Machine-learning estimates

MgTeO4 [Amm2] by ML-r²SCAN -> birefringence 0.196
TiSeCl [Pmmn] by ML-r2SCAN+U+rVV10 and HSE06 -> birefringence 0.845
orthorhombic Ba₃YV₂Co₂O₁₂ [Ibca] by ML-r2SCAN+U and HSE06 -> birefringence 0.094
tetragonal LaAg₂ScO₂Se₂ [P4mm] by ML-HSE06 -> birefringence 0.087
monoclinic CuPTe₃F₆ [C2/m] by ML-r2SCAN and r2SCAN+rVV10 -> birefringence 0.648
triclinic BeMnGa₄Se₈ [P-1] by ML-HSE06 -> birefringence 0.038
Y8Sc7SbO24 [P-1] by ML-r²SCAN -> birefringence 0.056
monoclinic Cs₃BiS₃ [C2/m] by ML-r2SCAN and r2SCAN+rVV10 -> birefringence 0.136
cubic Mg₈Se₇S [F-43m] by ML-HSE06 -> birefringence 0.000
KBaVTe4 [Fmmm] by ML-HSE06 -> birefringence 0.319
Sr3(BO3)P [Cc] by ML-HSE06 -> birefringence 0.087
Zn2ZrO4 [P4122] by ML-HSE06, of the electrons alone, at long wavelengths -> birefringence 0.005